Neither calculated nor measured, every value below is a machine-learned model's estimate of what the named method would find. Some random noise has been added.

The value we adopt for the ML-estimated DFT-HSE06 binding energy (positive if they attract) (between neutral defects) of the Ba_Ge–N_i pair in α-Ge is about 2.12 eV.
Turning to the complex formed when copper at an interstitial site joins a complex of one vacancy and three Se on adjoining lattice sites in diamond-cubic Ge (Fd-3m), the ML-estimated DFT-HSE06 interstitial detachment energy (cost of moving the added interstitial far from the cluster, all species neutral) amounts to about 2.1 eV.
Note on a C–Ti defect pair (C_i–Ti_Ga) in GaSb: Eb for neutral pair from neutral constituents (positive if bound) with ML-estimated DFT-HSE06 is 2.5 eV.
For substitutional ruthenium adjacent to substitutional calcium in elemental silicon-I, we find the ML-estimated DFT-HSE06 binding energy (positive if they attract) (between neutral defects) to be 1.94 eV.
When an interstitial nitrogen atom added to a vacancy with one B on neighbouring lattice sites in diamond cubic Si (Fd$\bar{3}$m) is treated with ML-estimated DFT-HSE06, the trapping energy (energy released when the neutral cluster binds one more neutral interstitial) is 4.5 eV.
Density functional theory with ML-estimated DFT-r2SCAN puts the energy of segregation (dopant at the optimal interface site minus dopant in the semiconductor) for germanium on a host lattice site sitting between the Mo3Ge film and the Si(111) surface (remark: an idealized interface) at -0.04 eV.
If you need the interface segregation energy (lowest-energy interface site minus semiconductor bulk site) for germanium substituting for Si at the buried interface of ScGe-covered Si(100) (remark: an idealized interface), ML-estimated DFT-r2SCAN gives about -0.16 eV.
Property: energy of segregation (dopant at the optimal interface site minus dopant in the semiconductor); system: an interface between LaSn3 and Si(110) containing phosphorus substituting for Si (remark: an idealized interface); ML-estimated DFT-r2SCAN value: -1.21 eV.
